Calculated results with some random noise added

monoclinic HfO2 (P21/c), Mg on Hf's site next to Si on Hf's site
functional: approximate HSE
remark: the host may rearrange around Mg_Hf–Si_Hf(0)
binding energy (positive if they attract) (Mg_Hf(0) + Si_Hf(0) → Mg_Hf–Si_Hf(0)): 1.06 eV